1. CsMo3Ir6 (C2221): ML-r2SCAN ρ(300 K) 62 μΩ cm
2. V3SiAg (Cmcm): ML-PBEsol ρ(300 K) 73 μΩ cm
3. Au$_{3}$Sc (Pm$\bar{3}$m): ML-PBEsol+SOC ρ(300 K) 16.3 μΩ cm
4. Co$_{3}$Th$_{3}$Cs (Cm): ML-r2SCAN ρ(300 K) 75 μΩ cm
5. Zr$_{5}$Si$_{3}$ (P6$_{3}$/mcm): ML-r2SCAN ρ(300 K) 40.1 μΩ cm
6. BeHfC (P6$_{3}$/mmc): ML-r2SCAN ρ(300 K) 9.9 μΩ cm
7. BaLa5Zr4Sn5 (P4/nmm): ML-PBEsol ρ(300 K) 99 μΩ cm
8. In$_{5}$Ba$_{2}$Ge$_{3}$ (P$\bar{4}$m2): ML-PBEsol ρ(300 K) 33.4 μΩ cm
9. Y$_{2}$Gd$_{5}$Ac$_{3}$O$_{5}$ (Fmmm): ML-PBEsol ρ(300 K) 87 μΩ cm
10. ScPt$_{5}$P (P4/mmm): ML-PBEsol+SOC ρ(300 K) 19.6 μΩ cm
11. Co$_{16}$Eu$_{7}$BaAs$_{16}$ (P2/m): ML-PBEsol ρ(300 K) 82 μΩ cm
12. Y2MnZn4Mo2 (#82): ML-r2SCAN ρ(300 K) 91 μΩ cm
13. Fe$_{12}$Tc$_{17}$ (I$\bar{4}$3m): ML-r2SCAN ρ(300 K) 177 μΩ cm
14. NiCo$_{3}$ (Imm2): ML-PBEsol ρ(300 K) 2.69 μΩ cm
15. Y$_{4}$InN$_{3}$ (P6$_{3}$/mmc): ML-PBEsol ρ(300 K) 29.0 μΩ cm
16. Cu$_{3}$VP$_{2}$ (P4/nmm): ML-PBEsol ρ(300 K) 33.5 μΩ cm
17. Mg$_{7}$In$_{3}$N$_{2}$ (R$\bar{3}$m): ML-r2SCAN ρ(300 K) 17.4 μΩ cm
18. Mo$_{2}$Ta$_{2}$N$_{3}$ (R$\bar{3}$m): ML-r2SCAN ρ(300 K) 24.7 μΩ cm
19. ErGe2Ir6Rh (#166): ML-r2SCAN ρ(300 K) 56 μΩ cm
20. ReW (Pm$\bar{3}$m): ML-r2SCAN ρ(300 K) 16.1 μΩ cm
21. In$_{2}$Sr (P6$_{3}$/mmc): ML-r2SCAN ρ(300 K) 32.5 μΩ cm
22. PdP$_{3}$ (Im$\bar{3}$): ML-r2SCAN ρ(300 K) 94 μΩ cm
23. Co$_{2}$EuSi$_{2}$ (I4/mmm): ML-r2SCAN ρ(300 K) 15.4 μΩ cm
24. In$_{2}$PtRh$_{3}$Y$_{2}$ (P3m1): ML-r2SCAN ρ(300 K) 28.0 μΩ cm
25. Tc$_{2}$MoSi (P4/mmm): ML-r2SCAN ρ(300 K) 23.8 μΩ cm
26. Ga$_{2}$TaHf$_{3}$ (Fmm2): ML-r2SCAN ρ(300 K) 43.2 μΩ cm
27. Y$_{3}$Te$_{2}$S (Immm): ML-PBEsol ρ(300 K) 52 μΩ cm
28. YbPtAl (Cmcm): ML-PBEsol ρ(300 K) 22.1 μΩ cm
29. K$_{6}$RbO$_{2}$ (Ibam): ML-r2SCAN ρ(300 K) 9.1 μΩ cm
30. MoCaSr$_{4}$N$_{4}$ (I4$_{1}$/a): ML-r2SCAN ρ(300 K) 78 μΩ cm
31. LuNb9Fe15P6Pd2 (P4/mbm): ML-r2SCAN ρ(300 K) 113 μΩ cm
32. Pb$_{3}$Hg$_{3}$Tm$_{2}$ (Pmmm): ML-r2SCAN ρ(300 K) 27.6 μΩ cm